Estimated by a model fitted to DFT

[ML-r2SCAN+rVV10] Fm-3m Ca(100) on Pm-3m SrTl(110): work of separation = 1.13 J/m²
[ML-r2SCAN+rVV10] β-Co(111)/face-centered cubic Pb(110) stack: work of separation = 2.01 J/m²
[ML-r2SCAN+rVV10] cubic HfN(100)/tetragonal FePd(101) stack: work of separation = 2.62 J/m²
[ML-r2SCAN+rVV10] Ru(0001)/RuB2(110) stack (remark: this method has passed no lab check, and failed one on pairs that react): work of separation = 4.58 J/m²
[ML-r2SCAN+rVV10] hexagonal LaZn5(10-10)/M'-type GdTaO4(001) stack (remark: this method failed a lab check: work of separation): work of separation = 1.48 J/m²
[ML-r2SCAN+rVV10] Pmc21 ScAlN2(100) [wurtzite (11-20)] on P-3m1 Ba5Nb4O15(0001): work of separation = 1.15 J/m²
[ML-r2SCAN+rVV10] body-centered cubic V(111)/monoclinic V2O5(001) stack (remark: this method failed a lab check: work of separation): work of separation = 5.09 J/m²
[ML-r2SCAN+rVV10] P4/mbm Hf3Si2(111) on C2/m As2Te3(001) (remark: this method failed a lab check: work of separation): work of separation = 2.64 J/m²